1. CsZnBi (Cmcm), bismuth interstitial: ML-hybrid DFT (HSE06) (remark: further charges may be stable) transition level above valence band (0/-1) 0.49 eV
2. GeTaF7 (P-1): ML-r²SCAN0 electronic permittivity 2.45
3. Ta₇Mo₂Ga₃ (P4₂/mmc): ML-DFT-PBEsol phonon-limited resistivity at 300 K 112 μΩ cm
4. interface between Tl₃Mo and a-SiO₂: ML-DFT (r2SCAN) (remark: a learned potential made the glass) unrelaxed work of separation 0.12 J/m²